Task: estimate the ML-HSE result for a-Ge–As–Sb–Te–S (16 at.% Ge, 22 at.% As, 12 at.% Sb, 42 at.% Te and 8 at.% S) (remark: a learned potential made the glass).
Answer: estimated energy gap excluding band tails 1.4 eV

Q: What does ML-r²SCAN give for a-Si0.68Al0.17Ta0.15Ox (remark: a learned potential made the glass)?
A: The estimated bandgap energy with band tails included is 3.9 eV.

Task: estimate the ML-HSE result for a-Ge–Si–Te–Se–S (11 at.% Ge, 17 at.% Si, 9 at.% Te, 13 at.% Se and 50 at.% S) (remark: a learned potential made the glass).
Answer: estimated energy gap excluding band tails 2.6 eV

Q: What does ML-HSE give for a-Si0.63Ta0.2Al0.17Ox (remark: a learned potential made the glass)?
A: The estimated bandgap energy with band tails included is 5.0 eV.

Q: What does ML-HSE give for a-Al-Si-O-N (cation ratio Al:Si = 60:40, N/(N+O) = 0.07) (remark: a learned potential made the glass)?
A: The estimated bandgap energy with band tails included is 4.9 eV.

Task: estimate the ML-r²SCAN result for a-Si-Sr-Al-O-N (cation ratio Si:Sr:Al = 89:6:5, N/(N+O) = 0.25) (remark: a learned potential made the glass).
Answer: estimated bandgap energy with band tails included 3.7 eV

Q: What does ML-r²SCAN give for a-SiSrTiOx (Si:Sr:Ti = 88:8:4) (remark: a learned potential made the glass)?
A: The estimated bandgap energy with band tails included is 3.6 eV.

Task: estimate the ML-r2SCAN+D3 result for amorphous Ga–As–Sb alloy (66 at.% Ga, 25 at.% As and 9 at.% Sb) (remark: a learned potential made the glass).
Answer: estimated energy gap excluding band tails 1.5 eV